# Properties predicted by machine learning for known or invented materials (not calculations)

ML-r2SCAN meta-GGA gives Hf6Ga2N (201) (space group #123) a surface formation energy of 1.91 J m-2.

ML-r2SCAN with HSE06 band edges predicts that a Hg antisite on the W site (Hg_W) in Hg3WO6 (space group #2) (remark: further charges may be stable) has a trap level E_t − E_v (-/0) of 0.82 eV.

ML-r2SCAN+rVV10 gives the (100) surface of Ba2MgSe3 (space group Pnma) an IP of 4.70 eV.

ML-r2SCAN with HSE06 band edges gives YZn12/germanium (111) (remark: this method failed a lab check) an electron injection barrier of 0.50 eV.

ML-r2SCAN+rVV10 predicts that cubic magnesium selenide (100) with a monoclinic tantalum pentoxide (100) overlayer (remark: this method failed a lab check) has a work of separation (WoS) of 0.72 J m-2.

ML-r2SCAN meta-GGA gives a neutral Rb vacancy in Rb3LiSi2Se6 (space group Cc) (Rb-rich) a defect formation energy of 3.73 eV.

ML-r2SCAN+rVV10 with HSE06 band edges predicts that cubic YNiBi (110) on pyrochlore gadolinium stannate (110) (remark: 4f levels left out) has a valence-band offset (YNiBi minus Gd2Sn2O7) of 3.79 eV.

ML-r2SCAN+rVV10 predicts that InOBr (indium oxide bromide) (space group #59) has a G-modulus of 22.2 GPa.

ML-r2SCAN meta-GGA predicts that HfRu/AlGaAs2 (001) has an interface energy of 1.13 J m-2.

ML-r2SCAN meta-GGA gives LiTlO2 (space group #18) a high-frequency dielectric constant ε_∞ (r2SCAN) of 5.76.

an ML model of the study of a defect (r2SCAN+rVV10, against HSE06's band edges) predicts that Cu in an interstitial position (Cu_i) in TiS2 (titanium disulphide) (space group #166) (remark: further charges may be stable) has a formation energy of the defect with the Fermi level at mid-gap, under growth conditions that favour it of 0.17 eV.

ML-r2SCAN+rVV10 predicts that 2L-TaGaTe3 (remark: this method failed a lab check) has a reversible work of separation per unit interface area of 0.307 J m-2.